These calculated values have been blurred a little, so none is exact

[approximate r2SCAN] zincblende ZnTe (F-43m, No. 216), indium hopping between interstitial positions, singly positive (remark: The lowest form's or the saddle's largest moves, in the smaller cell and then in HSE06, add up to over 0.8 Å, so HSE06's value is less sure): migration barrier for 3D diffusion = 1.13 eV